Surrogate-model predictions

cubic ScPt₃(110) on a cubic Ta₃Al₂C(110) substrate / ML-r2SCAN+rVV10 / work of separation (WoS) 5.21 J m⁻²
I4/mmm Ba4Sb2O(001) on Pnna GeAsSe(001) / ML-r2SCAN+rVV10 / work of separation (WoS) 0.51 J m⁻²
orthorhombic diniobium carbide (011) on a chalcopyrite magnesium germanium phosphide (001) substrate / ML-r2SCAN+rVV10 (remark: this method failed a lab check: work of separation) / work of separation (WoS) 2.61 J m⁻²
Cmcm YSi(001) on P63/mmc Hf(0001) / ML-r2SCAN+rVV10 / work of separation (WoS) 2.81 J m⁻²
Cmcm InPO4(011) on Pbca HfO2(010) / ML-r2SCAN+rVV10 / work of separation (WoS) 1.78 J m⁻²
rutile iridium oxide (100) on a Heusler Co₂MnSn(100) substrate / ML-r2SCAN+rVV10 / work of separation (WoS) 3.91 J m⁻²
Im-3m K(100) on P63/mmc YCuO2(11-22) / ML-r2SCAN+rVV10 (remark: this method failed a lab check: work of separation) / work of separation (WoS) 0.79 J m⁻²
orthorhombic Nb₃B₄(001) on a tetragonal tantalum arsenide (103) substrate / ML-r2SCAN+rVV10 / work of separation (WoS) 3.77 J m⁻²
tetragonal PdHg(101) on an orthorhombic Li₂PdO₂(011) substrate / ML-r2SCAN+rVV10 (remark: this method failed a lab check: work of separation) / work of separation (WoS) 0.85 J m⁻²
B2 YAg(100) on a Cu3Au-type PaIr₃(100) substrate / ML-r2SCAN+rVV10 / work of separation (WoS) 4.67 J m⁻²
orthorhombic ZrGeTe₄(010) on a perovskite potassium magnesium hydride (110) substrate / ML-r2SCAN+rVV10 / work of separation (WoS) 0.5 J m⁻²
P42/mbc PdSe(001) on I4/mmm SnF4(001) / ML-r2SCAN+rVV10 / work of separation (WoS) 0.31 J m⁻²
rhombohedral bismuth(0001) on a tetragonal zinc germanium phosphide (110) substrate / ML-r2SCAN+rVV10 (remark: this method failed a lab check: work of separation) / work of separation (WoS) 0.5 J m⁻²
nickel monoaluminide (110) in contact with delafossite-type PdCoO₂(01−12) / ML-r2SCAN+rVV10 (remark: this method has passed no lab check, and failed one on pairs that react) / interfacial cleavage energy 2.38 J m⁻²
C15 LuIr₂(111) on a cubic scandium dodecaboride (111) substrate / ML-r2SCAN+rVV10 / work of separation (WoS) 5.97 J m⁻²
body-centered tetragonal indium(110) on a hexagonal barium nickelate (11-20) substrate / ML-r2SCAN+rVV10 (remark: this method failed a lab check: work of separation) / work of separation (WoS) 1.43 J m⁻²